At the ML-r2SCAN+rVV10 level, orthorhombic ordered Rb0.5Li0.5CeS2 (Cmcm, orthorhombic) (at 300 kelvin) shows an isotopically pure lattice thermal conductivity of 2.70 W/(m K). According to ML-RPBE, a (001) slab of tetragonal SrZnAl4Ge2 (P4/mmm, tetragonal) has an adsorption energy of H by RPBE of 0.16 eV. At the ML-DFT (r2SCAN) level, Nb3Au on Ge(001) shows an interface energy of 0.58 J/m². According to ML-RPBE, the (100) surface of Ba5In4Te4S7 (Imm2) has an adsorption energy of H by RPBE of 0.39 eV. At the ML-DFT (r2SCAN) level, Ba3Ge4Se (P63mc) shows a hole mass of 0.72 m_e. According to ML-HSE06+SOC, In0.875Ga0.125As/GaAs0.625P0.375 on AlAs0.25Sb0.75(001) (remark: this method failed a lab check) has a hole barrier from the first layer into the second of -0.20 eV. According to ML-hybrid DFT (HSE06), triclinic Cu2Zn3(SO4)2(ONa)6·4H2O (P-1, triclinic) has an estimated band gap of 4.18 eV. At the ML-r2SCAN+rVV10 with HSE06 band edges level, the R-3m LaCuO2 (11-20)/P21/c HfO2 (11-1) interface shows a valence offset (film less substrate) of 1.53 eV.